Surrogate-model predictions

At the estimated r2SCAN+rVV10 level, a hexagonal NbN (10-10)/Ta4N5 (100) stack shows a work per unit area to separate the interface into two free surfaces of 2.16 J m⁻². At the estimated r2SCAN+rVV10 level, an Ag (001)/CaO (110) stack (remark: this method failed a lab check: a work of adhesion's change between two substrates) shows a reversible work per unit area to separate the interface into two free surfaces of 1.21 J m⁻². At the estimated r2SCAN+rVV10 level, a CuAu (101)/MgO (110) stack (remark: this method failed a lab check: a work of adhesion's change between two substrates) shows a reversible work per unit area to separate the interface into two free surfaces of 1.54 J m⁻². At the estimated r2SCAN+rVV10 level, an InF3 (0001)/SiO2 (101) (P41212) stack shows a work per unit area to separate the interface into two free surfaces of 1.99 J m⁻². At the estimated r2SCAN+rVV10 level, a ZnGa2O4 (100)/CuAlTe2 (001) stack shows a work per unit area to separate the interface into two free surfaces of 2.32 J m⁻². At the estimated r2SCAN+rVV10 level, a UO3 (100)/KMgF3 (100) stack shows a work per unit area to separate the interface into two free surfaces of 0.68 J m⁻². According to estimated r2SCAN+rVV10, a NbP (001)/TaN (10-11) (P-62m) stack has a work per unit area to separate the interface into two free surfaces of 3.76 J m⁻². According to estimated r2SCAN+rVV10, a TiAlN2 (001) [rock salt (100)]/Li2Se (110) stack (remark: this method failed a lab check: work of separation) has a work per unit area to separate the interface into two free surfaces of 0.86 J m⁻². At the estimated r2SCAN+rVV10 level, a MgSiAs2 (001)/In4Se3 (010) stack shows a work per unit area to separate the interface into two free surfaces of 0.56 J m⁻². According to estimated r2SCAN+rVV10, CuAu(101) on Mo2C(101) (ζ-Fe2N structure) (remark: this method has passed no lab check, and failed one on pairs that react) has a reversible work per unit area to separate the interface into two free surfaces of 2.91 J m⁻². According to estimated r2SCAN+rVV10, I4/mmm In(001) on R-3c Ga2O3(01-12) (remark: this method failed a lab check: work of separation) has a work per unit area to separate the interface into two free surfaces of 0.87 J m⁻². At the estimated r2SCAN+rVV10 level, a TiN (001)/C-terminated Ti3AlC (111) stack (remark: this method has passed no lab check, and failed one on pairs that react) shows a reversible work per unit area to separate the interface into two free surfaces of 2.4 J m⁻². At the estimated r2SCAN+rVV10 level, a CuInTe2 (110)/BaF2 (110) stack shows a work per unit area to separate the interface into two free surfaces of 0.51 J m⁻². According to estimated r2SCAN+rVV10, a KYS2 (10-14)/OsP2 (101) stack has a work per unit area to separate the interface into two free surfaces of 0.92 J m⁻². At the estimated r2SCAN+rVV10 level, a Ni2In3 (01-11)/MgO (100) stack (remark: this method failed a lab check: work of separation) shows a work per unit area to separate the interface into two free surfaces of 0.67 J m⁻². At the estimated r2SCAN+rVV10 level, a RuSb2 (101)/MgTa2O6 (100) stack shows a work per unit area to separate the interface into two free surfaces of 0.6 J m⁻². According to estimated r2SCAN+rVV10, P63/mcm Zr5Al3C(0001) on P6/mmm YGa2(0001) has a work per unit area to separate the interface into two free surfaces of 2.73 J m⁻². At the estimated r2SCAN+rVV10 level, a Ba2ZrO4 (001)/InAs (110) stack shows a work per unit area to separate the interface into two free surfaces of 0.6 J m⁻². At the estimated r2SCAN+rVV10 level, a La (111)/Nb-terminated Nb2AlC (0001) stack (remark: this method has passed no lab check, and failed one on pairs that react) shows a reversible work per unit area to separate the interface into two free surfaces of 3.09 J m⁻². At the estimated r2SCAN+rVV10 level, a MoSi2 (101)/As2Te3 (100) stack (remark: this method failed a lab check: work of separation) shows a work per unit area to separate the interface into two free surfaces of 1.34 J m⁻². At the estimated r2SCAN+rVV10 level, a rhombohedral CuAlO2 (01-12)/rhombohedral MoS2 (0001) stack shows a work per unit area to separate the interface into two free surfaces of 0.48 J m⁻². According to estimated r2SCAN+rVV10, an Al (111)/Cs2Se3 (110) stack (remark: this method failed a lab check: work of separation) has a work per unit area to separate the interface into two free surfaces of 0.69 J m⁻². At the estimated r2SCAN+rVV10 level, a Ho (10-10)/Nb6C5 (110) stack shows a work per unit area to separate the interface into two free surfaces of 4 J m⁻². According to estimated r2SCAN+rVV10, a ScAlN2 (110) [wurtzite (10-10)]/SrTiO3 (110) stack has a work per unit area to separate the interface into two free surfaces of 1.55 J m⁻². At the estimated r2SCAN+rVV10 level, a PaAs (100)/ScPt3 (111) stack shows a work per unit area to separate the interface into two free surfaces of 3.16 J m⁻². According to estimated r2SCAN+rVV10, a Hf2S (0001)/CuGaO2 (11-20) stack (remark: this method failed a lab check: work of separation) has a work per unit area to separate the interface into two free surfaces of 3.14 J m⁻². According to estimated r2SCAN+rVV10, a bcc W (111)/PtGe (001) stack has a work per unit area to separate the interface into two free surfaces of 3.79 J m⁻². According to estimated r2SCAN+rVV10, a PbClF (001)/CoCr2O4 (100) stack has a work per unit area to separate the interface into two free surfaces of 1.05 J m⁻². At the estimated r2SCAN+rVV10 level, a Bi2MgO6 (110)/Ca2SnO4 (101) stack shows a work per unit area to separate the interface into two free surfaces of 1.66 J m⁻². According to estimated r2SCAN+rVV10, a TbHg (100)/NbRh3 (100) stack has a work per unit area to separate the interface into two free surfaces of 3.95 J m⁻². At the estimated r2SCAN+rVV10 level, an YbIn (111)/SiC (111)B (F-43m) stack (remark: this method failed a lab check: work of separation) shows a work per unit area to separate the interface into two free surfaces of 2.81 J m⁻². According to estimated r2SCAN+rVV10, a Nb (110)/ScS (100) stack has a work per unit area to separate the interface into two free surfaces of 2.16 J m⁻².